Machine-learning estimates, not calculations

Ni(001) on Mo-ended Mo2B(001) (CuAl2 structure) was studied in ML-predicted r2SCAN+rVV10 (remark: this method has passed no lab check, and failed one on pairs that react), where its ideal work of separation equals 4.84 J/m².
the hexagonal Co(10$\bar{1}$1)/YMg(111) interface was studied in ML-predicted r2SCAN+rVV10, where its ideal work of separation equals 3.01 J/m².
Within ML-predicted r2SCAN+rVV10, the Ta$_2$Se(001)/Y$_2$Si$_2$O$_7$(110) interface (remark: this method failed a lab check: work of separation) is found to have an ideal work of separation of 0.43 J/m².
Fm-3m BaF2(110) on P21/m ZrSe3(001) was studied in ML-predicted r2SCAN+rVV10, where its ideal work of separation equals 0.25 J/m².